Surrogate-model predictions for real and hypothetical materials (not calculations)

We ran ML-DFT (r2SCAN) on amorphous Fe78Al13Zr9 (remark: a learned potential made the glass) and found that its density is 6.95 g/cc.
We ran ML-r²SCAN+rVV10 on a-Ge$_{0.38}$Zr$_{0.33}$Ti$_{0.19}$Si$_{0.1}$O$_x$ (remark: a learned potential made the glass) and found that its density is 4.28 g/cc.
When Co$_{0.48}$Ni$_{0.32}$Si$_{0.2}$ metallic glass is calculated with ML-DFT (r2SCAN) (remark: a learned potential made the glass), the density is 8.04 g/cc.
We ran ML-DFT (r2SCAN) on Y$_{0.44}$Zr$_{0.39}$Ti$_{0.17}$ metallic glass (remark: a learned potential made the glass) and found that its density is 5.22 g/cc.
When a-Hf$_{0.75}$Mg$_{0.2}$La$_{0.05}$O$_{1.77}$ is calculated with ML-r²SCAN+rVV10 (remark: a learned potential made the glass), the density is 8.44 g/cc.
We ran ML-r²SCAN+rVV10 on a-Ge$_{0.78}$In$_{0.19}$Al$_{0.03}$O$_{1.89}$ (remark: a learned potential made the glass) and found that its density is 4.43 g/cc.
We ran ML-DFT (r2SCAN) on Ni$_{0.75}$Zr$_{0.2}$Co$_{0.05}$ metallic glass (remark: a learned potential made the glass) and found that its density is 8.53 g/cc.
We ran ML-r²SCAN+rVV10 on amorphous Mo92Hf8 oxide (remark: a learned potential made the glass) and found that its density is 4.82 g/cc.
When a-Mo$_{0.56}$Co$_{0.32}$Te$_{0.06}$P$_{0.06}$ is calculated with ML-DFT (r2SCAN) (remark: a learned potential made the glass), the density is 9.43 g/cc.
When a-Ge$_{0.46}$S$_{0.45}$Te$_{0.09}$ is calculated with ML-r²SCAN+rVV10 (remark: a learned potential made the glass), the density is 3.87 g/cc.
When a-Se$_{0.38}$W$_{0.24}$Ge$_{0.23}$Te$_{0.15}$ is calculated with ML-r²SCAN+rVV10 (remark: a learned potential made the glass), the density is 6.85 g/cc.
We ran ML-r²SCAN+rVV10 on a-Bi$_{0.5}$Ga$_{0.37}$Te$_{0.13}$O$_{1.56}$ (remark: a learned potential made the glass) and found that its density is 7.02 g/cc.
When amorphous Hf79Sc21 oxynitride with 50% N is calculated with ML-r²SCAN+rVV10 (remark: a learned potential made the glass), the density is 8.92 g/cc.
When a-Te$_{0.71}$As$_{0.17}$Ge$_{0.08}$Se$_{0.04}$ is calculated with ML-r²SCAN+rVV10 (remark: a learned potential made the glass), the density is 5.43 g/cc.
We ran ML-r²SCAN+rVV10 on amorphous Al57Ti35Te8 oxynitride with 50% N (remark: a learned potential made the glass) and found that its density is 3.81 g/cc.
We ran ML-r²SCAN+rVV10 on a-Nb$_{0.77}$Mg$_{0.16}$B$_{0.07}$O$_{2.19}$ (remark: a learned potential made the glass) and found that its density is 4.16 g/cc.
When amorphous Hf50Si34Zr16 oxynitride with 87% N is calculated with ML-r²SCAN+rVV10 (remark: a learned potential made the glass), the density is 7.34 g/cc.
When amorphous silicon aluminum oxynitride (Si$_{0.54}$Al$_{0.46}$O$_{0.708}$N$_{0.708}$) is calculated with ML-r²SCAN+rVV10 (remark: a learned potential made the glass), the density is 2.96 g/cc.
We ran ML-DFT (r2SCAN) on amorphous Zr74Ta16Si10 (remark: a learned potential made the glass) and found that its density is 7.69 g/cc.
When Co$_{0.37}$B$_{0.32}$Fe$_{0.31}$ metallic glass is calculated with ML-DFT (r2SCAN) (remark: a learned potential made the glass), the density is 7.60 g/cc.
We ran ML-r²SCAN+rVV10 on a-Se$_{0.53}$Hf$_{0.3}$As$_{0.17}$ (remark: a learned potential made the glass) and found that its density is 7.59 g/cc.
We ran ML-r²SCAN+rVV10 on amorphous lanthanum silicon oxynitride (La$_{0.62}$Si$_{0.38}$O$_{0.476}$N$_{0.81}$) (remark: a learned potential made the glass) and found that its density is 5.44 g/cc.
We ran ML-r²SCAN+rVV10 on a-Ca$_{0.6}$Ti$_{0.22}$Zr$_{0.18}$O$_{1.4}$ (remark: a learned potential made the glass) and found that its density is 3.64 g/cc.
We ran ML-r²SCAN+rVV10 on amorphous Ti86Si9Ba5 oxide (remark: a learned potential made the glass) and found that its density is 3.88 g/cc.